Predictions of a model fitted to DFT (not simulated directly):

When the interface between K(110) and Nb2O5(110) is calculated with ML-r²SCAN+rVV10 (remark: this method failed a lab check), the W_sep is 1.17 J m⁻².
When the interface between Ga(010) and Ti2N(101) is calculated with ML-r²SCAN+rVV10 (remark: this method failed a lab check), the W_sep is 2.63 J m⁻².
When the interface between AgMg(110) and corundum-structured In2O3(0001) is calculated with ML-r²SCAN+rVV10 (remark: this method failed a lab check), the W_sep is 1.82 J m⁻².
We ran ML-r²SCAN+rVV10 on the interface between NiAl(110) and Ti-ended PbTiO3(100) (remark: this method failed a lab check) and found that its W_sep is 1.27 J m⁻².
We ran ML-r²SCAN+rVV10 on the interface between Bi(0001) and La2SiO5(100) (remark: this method failed a lab check) and found that its W_sep is 0.40 J m⁻².
When the interface between Li(110) and YTaO4(010) is calculated with ML-r²SCAN+rVV10 (remark: this method failed a lab check), the W_sep is 0.91 J m⁻².
When the interface between Ga(010) and Ti-ended TiB2(0001) is calculated with ML-r²SCAN+rVV10 (remark: this method failed a lab check), the W_sep is 3.80 J m⁻².
When the interface between Bi(0001) and AlF3(01−12) is calculated with ML-r²SCAN+rVV10 (remark: this method failed a lab check), the W_sep is 0.23 J m⁻².